Estimates, from a fitted model

For each compound: ML-estimated forbidden gap [eV]; ML-estimated electronic dielectric constant; ML-estimated shear modulus G [gigapascals]
PrZnAs0.2P0.8O 1.90 8.4 52
Ga1.23As0.77S0.3 1.60 9.7 41
thallium copper iodide Tl4CuI6 2.22 6.1 7.2
molybdenum strontium oxide MoSr2O5 3.51 3.80 39
Te0.82Se0.18 0.53 21.3 15
Tl1.92Rb0.08TeI6 1.46 7.1 7.1
europium dibromide (EuBr2) 3.53 3.29 12
magnesium niobium thulium oxide Mg2NbTmO6 4.22 3.92 80